Approximate values from a learned model for possibly hypothetical materials (not first-principles results):

Compound, Space group, Method, Electronic polarisability [Å³ per formula unit]
Rb₂Te₂, P6₃/mmc, ML-r2SCAN and r2SCAN+rVV10, 18.8
Na₃LiNb₄O₁₂, P3̄1c, ML-HSE06, 31.7